Estimates, from a fitted model

# ML-estimated ionization energy [electron volts]
CsMgSb (cesium magnesium antimonide) | 2.7
Cs0.5Rb0.5I | 6.2
CH6NGeI3 | 5.5
Sn2OS | 5.0
CdBiSe (cadmium bismuth selenide) (P2_13) | 5.3